Formula  Symmetry  System  Method  Remark  Result
Zn3TeO6  P21/c  Te vacancy  ML-r²SCAN with HSE06 band edges  further charges may be stable  E(-/0) - E_VBM 1.8 eV
Ni15RhGe4(112) surface  P4/mmm  -  ML-RPBE  -  energy of adsorption of CO (GGA-RPBE) -1.8 eV